These calculated values have been blurred a little, so none is exact.

Note on the Mo Σ5(310) grain boundary with substitutional O at the tight site: ΔE_seg per defect with approximate r²SCAN is about -2.58 eV.
Density functional theory with approximate r²SCAN (Ansatz, on VASP's structure) puts the segregation energy E_seg from the bulk for the B-doped a-Ti0.33(Si,Ge)0.67/Si0.5Ge0.5 contact (sample 2, dopant on Ge site 3 in plane 1, next to 1 Ti, 2 Ge and 1 Si) at about 0.5 eV.
At the approximate r²SCAN+rVV10 with HSE06 band edges level, the valence band step from ThOSe to ZnGa2Te4 for I-4 ZnGa2Te4(100) on P4/nmm ThOSe(001) is about 0.24 eV.
When a vacancy–magnesium defect pair (V_O–Mg_Sc) in cubic scandia (#206) is treated with approximate PBE0, the binding energy of the complex (positive = bound) for (Mg_Sc-V_O) (q = +1) formed from Mg_Sc (q = -1) + V_O (q = +2) is about 0.76 eV.
The approximate r²SCAN with HSE06 band edges data give the E_c − E_F at the interface for RhIn on cadmium selenide (0001) (remark: this method failed its lab check) as 0.04 eV.
In the approximate HSE06 description of a hydrogen–lithium defect pair (H_i–Li_Ga) in gallium nitride, the binding energy of the complex (positive = bound) for neutral defects is about 4.56 eV.
For an oxygen divacancy (V_O–V_O) in monoclinic hafnia, the binding energy of the complex (positive = bound) for (V_O-V_O) (q = +3) formed from V_O (q = +1) + V_O (q = +2) expected from approximate HSE06 is -0.44 eV.
The approximate r²SCAN value of the bulk-to-interface segregation energy ΔE_seg (Al0.25Ga0.75As bulk reference) for substitutional Cd on the Al or Ga site at the Al0.25Ga0.75As/GaAs(001) heterointerface (0.78×10¹⁴ per cm²) is -0.05 eV.
The activation energy for diffusion (E_a) for diffusion of molybdenum-site tungsten via molybdenum vacancies in molybdenum, according to approximate r²SCAN, is 4.54 eV.
Estimated relative energy ΔE (Si site, Si atomic layer 6, main interface site = 0) for B in place of Ge or Si at the interface of Ge on Si(001) (1.69×10¹⁴ per cm²) (approximate r²SCAN): about 0.29 eV.
For a vertical PtTeSe/hafnium disulfide heterostructure of monolayers, approximate r²SCAN+rVV10 with HSE06 band edges gives the conduction band step from HfS2 to PtTeSe as about 0.55 eV.
We consider diffusion of titanium-site ruthenium via titanium vacancies in titanium carbide (#225, rock-salt) (remark: The search reached its limit of time before it had tried every likely hop, so a lower path is likelier than usual; The C atoms round a vacancy of Ti can bond to each other in many ways, of which a search meets only some), for which the approximate r²SCAN max. E_TS over solute jumps is about 4.50 eV.
If you need the change in electron barrier height (ΔΦ_B,n) for P for Ge in the film (site 3, with 4 Ti and 2 Si as neighbours) at a contact of amorphous Ti0.33(Si,Ge)0.67 on Si0.5Ge0.5, sample 3, approximate HSE06 (Ansatz, unrelaxed) gives about -0.1 eV.
Here the valence band step from ZnS to SrZrO3 for cubic strontium zirconate (100) on top of cubic zinc sulfide (110) is given by approximate r²SCAN+rVV10 with HSE06 band edges as -1.19 eV.
For ruthenium aluminide (110)/lithium fluoride (001) (remark: this method failed a lab check: a work of adhesion's change between two substrates), the approximate r²SCAN+rVV10 work of separation (WoS) is 0.20 J/m^2.
